| crystal | theory | remark | result |
|---|---|---|---|
| Zn0.5Cd0.5Se/Zn0.25Cd0.3125Mg0.4375S0.75Se0.25 interface, coherently strained to (001)-oriented GaAs | ML-HSE06 + spin-orbit coupling | this method failed a lab check | conduction band discontinuity ΔEc (positive if higher in Zn0.25Cd0.3125Mg0.4375S0.75Se0.25) 0.4 eV |
| In0.5Ga0.5P/GaAs0.125Sb0.875 interface, coherently strained to (001)-oriented In0.4375Ga0.5625As | ML-HSE06 + spin-orbit coupling | this method failed a lab check | conduction band discontinuity ΔEc (positive if higher in GaAs0.125Sb0.875) 0.3 eV |
| In0.5625Ga0.4375As0.25Sb0.75/Al0.875Ga0.125Sb interface, coherently strained to (001)-oriented In0.375Al0.625As | ML-HSE06 + spin-orbit coupling | this method failed a lab check | conduction band discontinuity ΔEc (positive if higher in Al0.875Ga0.125Sb) 0.3 eV |
| Si0.6875Ge0.3125/MgS0.9375Te0.0625 interface, coherently strained to (110)-oriented Ge | ML-HSE06 + spin-orbit coupling | this method failed a lab check | conduction band discontinuity ΔEc (positive if higher in MgS0.9375Te0.0625) 0.6 eV |
| AlSb/In0.6875Ga0.3125As0.3125P0.6875 interface, coherently strained to (001)-oriented GaSb | ML-HSE06 + spin-orbit coupling | this method failed a lab check | conduction band discontinuity ΔEc (positive if higher in In0.6875Ga0.3125As0.3125P0.6875) -1.1 eV |
| InAs0.8125P0.1875/In0.75Ga0.25As0.5625Sb0.4375 on InAs0.5Sb0.5(001) | ML-HSE06 + spin-orbit coupling | this method failed a lab check | conduction band discontinuity ΔEc (positive if higher in In0.75Ga0.25As0.5625Sb0.4375) 0.1 eV |
| In0.375Al0.625As/In0.625Al0.375As0.8125P0.1875 interface, coherently strained to (001)-oriented InP | ML-HSE06 + spin-orbit coupling | this method failed a lab check | conduction band discontinuity ΔEc (positive if higher in In0.625Al0.375As0.8125P0.1875) -0.3 eV |
| AlSb/CdS0.625Te0.375 interface, coherently strained to (001)-oriented AlAs0.375Sb0.625 | ML-HSE06 + spin-orbit coupling | this method failed a lab check | conduction band discontinuity ΔEc (positive if higher in CdS0.625Te0.375) -1.0 eV |
| Si0.21875Ge0.78125/Si0.15625Ge0.84375 interface, coherently strained to (110)-oriented Si | ML-HSE06 + spin-orbit coupling | this method failed a lab check | conduction band discontinuity ΔEc (positive if higher in Si0.15625Ge0.84375) 0.0 eV |
| Al0.6875Ga0.3125As0.3125Sb0.6875/In0.4375Al0.5625As0.75P0.25 on GaSb(110) | ML-HSE06 + spin-orbit coupling | this method failed a lab check | conduction band discontinuity ΔEc (positive if higher in In0.4375Al0.5625As0.75P0.25) -0.7 eV |
| In0.6875Ga0.3125As0.4375P0.5625/In0.0625Al0.375Ga0.5625As interface, coherently strained to (001)-oriented Si0.5Ge0.5 | ML-HSE06 + spin-orbit coupling | this method failed a lab check | conduction band discontinuity ΔEc (positive if higher in In0.0625Al0.375Ga0.5625As) 0.5 eV |
| In0.25Al0.375Ga0.375As/In0.3125Ga0.6875As interface, coherently strained to (001)-oriented GaAs | ML-HSE06 + spin-orbit coupling | this method failed a lab check | conduction band discontinuity ΔEc (positive if higher in In0.3125Ga0.6875As) -0.4 eV |
| MgS0.3125Se0.6875/InP interface, coherently strained to (110)-oriented GaAs | ML-HSE06 + spin-orbit coupling | this method failed a lab check | conduction band discontinuity ΔEc (positive if higher in InP) -0.6 eV |
| GaAs0.125Sb0.875/ZnSe interface, coherently strained to (001)-oriented Hg0.5625Mg0.4375S | ML-HSE06 + spin-orbit coupling | this method failed a lab check | conduction band discontinuity ΔEc (positive if higher in ZnSe) -0.2 eV |
| In0.375Al0.625P0.9375Sb0.0625/In0.5625Al0.0625Ga0.375P interface, coherently strained to (001)-oriented GaAs | ML-HSE06 + spin-orbit coupling | this method failed a lab check | conduction band discontinuity ΔEc (positive if higher in In0.5625Al0.0625Ga0.375P) 0.0 eV |
| In0.625Ga0.375As/In0.6875Ga0.3125As0.1875P0.8125 on Al0.5Ga0.5P(001) | ML-HSE06 + spin-orbit coupling | this method failed a lab check | conduction band discontinuity ΔEc (positive if higher in In0.6875Ga0.3125As0.1875P0.8125) 0.3 eV |
| In0.1875Al0.25Ga0.5625As0.375P0.625/In0.6875Ga0.3125P interface, coherently strained to (001)-oriented Zn0.625Cd0.375Se | ML-HSE06 + spin-orbit coupling | this method failed a lab check | conduction band discontinuity ΔEc (positive if higher in In0.6875Ga0.3125P) -0.3 eV |
| AlN/In0.25Al0.375Ga0.375N on AlN(0001) | ML-HSE06 + spin-orbit coupling | this method failed a lab check | conduction band discontinuity ΔEc (positive if higher in In0.25Al0.375Ga0.375N) -1.6 eV |
| In0.125Ga0.875As/Si0.0625Ge0.875Sn0.0625 interface, coherently strained to (110)-oriented In0.5Al0.5P | ML-HSE06 + spin-orbit coupling | this method failed a lab check | conduction band discontinuity ΔEc (positive if higher in Si0.0625Ge0.875Sn0.0625) 0.0 eV |
| In0.5625Ga0.4375As/GaSb interface, coherently strained to (001)-oriented InP | ML-HSE06 + spin-orbit coupling | this method failed a lab check | conduction band discontinuity ΔEc (positive if higher in GaSb) 0.9 eV |
| CdS0.25Te0.75/AlSb interface, coherently strained to (110)-oriented InP | ML-HSE06 + spin-orbit coupling | this method failed a lab check | conduction band discontinuity ΔEc (positive if higher in AlSb) 0.5 eV |
| Al0.75Ga0.25As/AlP interface, coherently strained to (001)-oriented GaAs | ML-HSE06 + spin-orbit coupling | this method failed a lab check | conduction band discontinuity ΔEc (positive if higher in AlP) -0.6 eV |
| AlAs0.4375Sb0.5625/In0.1875Al0.8125As0.75Sb0.25 interface, coherently strained to (001)-oriented InP | ML-HSE06 + spin-orbit coupling | this method failed a lab check | conduction band discontinuity ΔEc (positive if higher in In0.1875Al0.8125As0.75Sb0.25) 0.0 eV |
| CdS/In0.5625Al0.4375As on InAs(001) | ML-HSE06 + spin-orbit coupling | this method failed a lab check | conduction band discontinuity ΔEc (positive if higher in In0.5625Al0.4375As) 0.2 eV |
| In0.375Ga0.625As/Al0.875Ga0.125As0.75Sb0.25 interface, coherently strained to (001)-oriented GaAs | ML-HSE06 + spin-orbit coupling | this method failed a lab check | conduction band discontinuity ΔEc (positive if higher in Al0.875Ga0.125As0.75Sb0.25) 0.4 eV |
| In0.125Ga0.875As/AlAs0.875P0.125 interface, coherently strained to (001)-oriented GaAs | ML-HSE06 + spin-orbit coupling | this method failed a lab check | conduction band discontinuity ΔEc (positive if higher in AlAs0.875P0.125) 0.2 eV |
| Hg0.5625Zn0.4375S/ZnS0.4375Te0.5625 interface, coherently strained to (001)-oriented Zn0.375Cd0.625S | ML-HSE06 + spin-orbit coupling | this method failed a lab check | conduction band discontinuity ΔEc (positive if higher in ZnS0.4375Te0.5625) 1.4 eV |
| AlAs/GaAs0.9375Sb0.0625 interface, coherently strained to (110)-oriented Ge | ML-HSE06 + spin-orbit coupling | this method failed a lab check | conduction band discontinuity ΔEc (positive if higher in GaAs0.9375Sb0.0625) -0.1 eV |
| Al0.1875Ga0.8125P/Al0.4375Ga0.5625As0.5P0.5 interface, coherently strained to (110)-oriented Al0.375Ga0.625P | ML-HSE06 + spin-orbit coupling | this method failed a lab check | conduction band discontinuity ΔEc (positive if higher in Al0.4375Ga0.5625As0.5P0.5) -0.2 eV |
| GaAs/AlAs0.75Sb0.25 interface, coherently strained to (110)-oriented InP | ML-HSE06 + spin-orbit coupling | this method failed a lab check | conduction band discontinuity ΔEc (positive if higher in AlAs0.75Sb0.25) 0.7 eV |
| In0.25Ga0.75N/In0.0625Al0.9375N interface, coherently strained to (0001)-oriented GaN | ML-HSE06 + spin-orbit coupling | this method failed a lab check | conduction band discontinuity ΔEc (positive if higher in In0.0625Al0.9375N) 1.6 eV |
| GaAs0.6875Sb0.3125/AlAs0.75Sb0.25 interface, coherently strained to (110)-oriented In0.625Al0.375P | ML-HSE06 + spin-orbit coupling | this method failed a lab check | conduction band discontinuity ΔEc (positive if higher in AlAs0.75Sb0.25) 0.0 eV |